Estimates, from a fitted model

Columns: ML-estimated highest optical mode frequency [cm⁻¹]; ML-estimated enthalpy of formation from the elements [eV per atom]; ML-estimated polycrystalline bulk modulus [GPa]
Nb2GeO6: 893 -2.53 130
La0.58Ba0.42SeO3: 801 -2.30 55
MnH4Pb2Br2O4: 2490 -1.20 30.2
CoPdS2: 451 -0.48 123
Hf0.52Zr0.48SiO4 (I41/amd, no. 141): 1030 -3.54 234
SrLa2O4: 549 -3.52 91
AgPtTi2: 257 -0.47 151
Pt3Sn4 (R-3m, no. 166): 180 -0.54 124
Ba0.85Sr0.15WS4: 492 -1.20 29.9
CaIr0.91Rh0.09O3: 675 -1.94 177
Mo0.5Ni0.5Se2 (R3m, no. 160): 336 -0.44 49.6
ScPd3S4: 393 -0.90 115
Au2AlC: 574 0.06 145
CuMn2(AsS4)2 (P-1): 451 -0.44 33.9
Sr6Gd3Si2Nb3O22: 917 -3.39 124
Ba(BiS2)2: 302 -0.92 31.0
SrReH9: 2084 -0.22 26.5
Rh4C3: 835 0.08 238
NaMgCl3: 329 -2.18 29.4
Rb3ErSi2O7: 994 -3.00 70
Yb2MgFeS8Co2: 388 -1.24 73
Fe1.5Ti1.5O4: 658 -2.54 166
Ba2NF: 341 -1.99 49.3
Sr3SF2: 257 -2.90 53